A fitted model's guesses for known or invented materials (not simulated directly).

a film of largely disordered Tl3Zr on amorphous ZrO2 was studied in ML-DFT (r2SCAN) (remark: a learned potential made the glass; this method failed a lab check), where its effective work function (EWF) equals 3.67 eV.
Within ML-DFT (r2SCAN), Zn16PbAl7Ga8 (space group Fmm2) is found to have an incompressibility of 76 GPa.
SnRhNiSc (space group F-43m) was studied in ML-DFT (r2SCAN), where its incompressibility equals 154 GPa.
Within ML-DFT (r2SCAN), the (100) surface of Nb2ZnSi2 (space group P4/mnc) is found to have an E_vac − E_F of 4.39 eV.
a (0001)-oriented Na2P surface (space group P-6m2) was studied in ML-DFT (r2SCAN), where its surface energy γ equals 0.38 J/m2.
Within ML-hybrid DFT (HSE06), AuCoTe4 (space group C2/m) is found to have a predicted energy gap of 0.00 eV.
Rb3LaSi2O7 (space group C2) was studied in ML-DFT (r2SCAN), where its electron band mass equals 0.52 m_0.
amorphous La39Al36Ta25 oxide was studied in ML-hybrid DFT (HSE06) (remark: a learned potential made the glass), where its predicted E_g (with band tails) equals 5.26 eV.